Surrogate-model predictions

P6/mmm NdGa2(0001) on P63/m Nb3Te4(10-10) by surrogate r2SCAN+rVV10 → W_sep 1.8 J/m²
tetragonal Mo₃B₂(100)/hexagonal WC(11-20) by surrogate r2SCAN+rVV10 → W_sep 5.2 J/m²
cubic K₂PdCl₆(111)/cubic SrF₂(111) by surrogate r2SCAN+rVV10 → W_sep 0.42 J/m²
hexagonal NbN(10-10)/monoclinic MoO₂(010) by surrogate r2SCAN+rVV10 → W_sep 0.84 J/m²
hexagonal ScAl₃C₃(0001)/antifluorite Na₂O(111) by surrogate r2SCAN+rVV10 → W_sep 2.19 J/m²
cubic TiW(111) [bcc (111)]/low-BaSi₂O₅(100) by surrogate r2SCAN+rVV10 (remark: this method failed a lab check: work of separation) → W_sep 1.31 J/m²
trigonal SiTe₂(0001)/rhombohedral NaNO₃(0001) by surrogate r2SCAN+rVV10 (remark: this method failed a lab check: work of separation) → W_sep 0.14 J/m²
cubic PtAl(111)/fcc Cu(100) by surrogate r2SCAN+rVV10 → W_sep 3.2 J/m²